Calculated results with some random noise added

| Formula | Space group | Case | Method | Remark | Result |
|---|---|---|---|---|---|
| polar orthorhombic hafnium oxide | #29 | pair made of a nitrogen-for-oxygen substitution and a lanthanum-for-hafnium substitution | approximate HSE | - | complex binding energy for La_{Hf}′ + N_{O}^{••} → (La_{Hf}–N_{O})^{•} (isolated defects minus complex) 0.86 eV |
| monoclinic ZrO2 | P21/c | F on O's site next to Nb on Zr's site | approximate HSE | - | (+/0) donor level above the valence band 3.67 eV |
| α-quartz silica | #154 | pair made of a gallium-for-silicon substitution and an arsenic-for-silicon substitution | approximate HSE | - | complex binding energy for As_{Si}^{•} + Ga_{Si}^{×} → (As_{Si}–Ga_{Si})^{•} (isolated defects minus complex) 0.57 eV |
| 4H-silicon carbide | - | pair made of a titanium-for-silicon substitution and a gallium-for-silicon substitution | approximate HSE | - | complex binding energy for neutral defects (isolated defects minus complex) 0.05 eV |
| diamond (carbon) | - | pair made of oxygen on a lattice site and boron on a lattice site | approximate HSE | - | complex binding energy for B_{C}′ + O_{C}′ → (B_{C}–O_{C})′′ (isolated defects minus complex) 0.62 eV |
| HfZrO4 | Pc | W on Hf's site next to a vacancy of Zr, an ordered alloy | approximate HSE | the host may rearrange around W_Hf–v_Zr(+1); a level of W_Hf–v_Zr may be missing | (+/0) donor level below the conduction band 4.11 eV |
| GaN (gallium nitride) | - | pair made of a sulfur-for-nitrogen substitution and a manganese-for-gallium substitution | approximate HSE | - | complex binding energy for neutral defects (isolated defects minus complex) 2.66 eV |
| cubic yttrium oxide | #206 | zirconium-for-yttrium substitution | approximate HSE | - | (0/-) acceptor level above the valence band 4.96 eV |
| YOF (yttrium oxyfluoride) | #166 | silver diffusing interstitially, rhombohedral, charge state +1 | approximate r²SCAN | - | 3D migration barrier 3.04 eV |
| Si3N4 (silicon nitride) | #176 | iron diffusing interstitially, β-phase, charge state 0, unpaired electrons: 2 | approximate HSE | - | [0 0 1] migration barrier 0.94 eV |
| GaAs (gallium arsenide) | - | pair made of an arsenic vacancy defect and a silicon-for-gallium substitution | approximate HSE | Si_Ga–v_As(-1) can rearrange into a lower defect; Si_Ga–v_As(-2) can rearrange into a lower defect; Si_Ga–v_As can rearrange into a lower defect; at or just beyond a band edge in HSE06 | (-/2-) double acceptor level above the valence band 1.73 eV |
| hexagonal La2O3 | P-3m1 | N on O's site next to interstitial H | approximate HSE | - | complex binding energy for E_F = E_v + E_g/2 (isolated defects minus complex) 1.47 eV |